CsSbTeO6 in Imma, Te vacancy | ML-DD-RSH-CAM (remark: further charges may be stable) | transition level above valence band (+1/0) 2.6 eV
silicon(IV) sulfide in I-42d, S-on-Si antisite | ML-r2SCAN with HSE06 band edges (remark: further charges may be stable) | transition level above valence band (+1/0) 1.3 eV
Cs2Ba14Mg7W8O46 in P21, O vacancy | ML-HSE (remark: further charges may be stable) | transition level above valence band (+1/0) 3.9 eV
zinc-blende magnesium monoxide, Ba at the O position | ML-r2SCAN with HSE06 band edges (remark: further charges may be stable) | transition level above valence band (+1/0) 4.4 eV
AgInSSe in Cc, In vacancy | ML-r2SCAN+rVV10 with HSE06 band edges (remark: further charges may be stable) | transition level above valence band (+1/0) 0.3 eV
CdHfAsP in Cc, Nb on Hf's site | ML-r2SCAN with HSE06 band edges (remark: further charges may be stable) | transition level above valence band (+1/0) 0.6 eV
Y3Au3Sb4 in I-43d, O at the Sb position | ML-HSE (remark: further charges may be stable) | transition level above valence band (+1/0) 0.4 eV
copper aluminium disulphide in I-42d, Al interstitial | ML-r2SCAN with HSE06 band edges (remark: further charges may be stable) | transition level above valence band (+1/0) 2.4 eV
trisilicon tetranitride in I-43d, missing Si atom | ML-r2SCAN with HSE06 band edges (remark: further charges may be stable) | transition level above valence band (+1/0) 1.3 eV
CaPbTi2O6 in Pmn2_1, missing Pb atom | ML-DD-RSH-CAM (remark: further charges may be stable) | transition level above valence band (+1/0) 0.9 eV
HfSeSO8 in P-1, vanadium at the Hf position | ML-r2SCAN with HSE06 band edges (remark: further charges may be stable) | transition level above valence band (+1/0) 1.7 eV
Y3CuO6 in P-1, Zr at the Y position | ML-HSE (remark: further charges may be stable) | transition level above valence band (+1/0) 1.3 eV